Machine-learning estimates, not calculations

We ran ML-predicted HSE06 on substitutional Be on the Si site and a vacant Si site on neighbouring sites in silicon and found that its binding energy (positive if they attract) (Be_Si(-2) + v_Si(+2) + h⁺ → Be_Si–v_Si(+1)) is 2.15 eV.
When the nearest-neighbour pair of Ba at a site normally held by Si and P substituting for Si in low quartz (SiO2) is calculated with ML-estimated HSE06, the pair binding energy at total charge +2 is 0.57 eV.